At the ML-r2SCAN+rVV10 level, AgBi2 (C2/m) shows a Drude plasma energy ħΩ_p of 6.4 eV. According to ML-r2SCAN, La8FeSi5P2 (I4mm) has a Drude plasma energy ħΩ_p of 1.4 eV. According to ML-r2SCAN, the platinum titanium iron oxide PtTi7FeO8 (F-43m) has a Drude plasma energy ħΩ_p of 1.7 eV. At the ML-r2SCAN level, La4MgAl2 intermetallic (R-3m) shows a Drude plasma energy ħΩ_p of 2.4 eV. At the ML-r2SCAN level, the barium strontium palladium telluride Ba2Sr2PdTe2 (C2/m) shows a Drude plasma energy ħΩ_p of 1.3 eV. According to ML-r2SCAN, the iridium promethium oxide Ir3PmO (Cmcm) has a Drude plasma frequency calculated with r2SCAN of 3.1 eV. According to ML-r2SCAN, Zn12Cu5Ni5 intermetallic (P2/m) has a Drude plasma frequency calculated with r2SCAN of 5.8 eV. According to ML-r2SCAN, NbW8 intermetallic (I4/mmm) has a Drude plasma energy ħΩ_p of 6.6 eV. According to ML-r2SCAN, Sc5AuGa4 intermetallic (P4/mmm) has a Drude plasma energy ħΩ_p of 3.3 eV. According to ML-r2SCAN, the zinc rhodium telluride ZnRhTe (P-3m1) has a Drude plasma energy ħΩ_p of 4.5 eV. According to ML-r2SCAN, FeCo4Zn (Cmmm) has a Drude plasma energy ħΩ_p of 6.4 eV. At the ML-r2SCAN level, RbAuBi2 intermetallic (Cmcm) shows a Drude plasma frequency calculated with r2SCAN of 3.7 eV.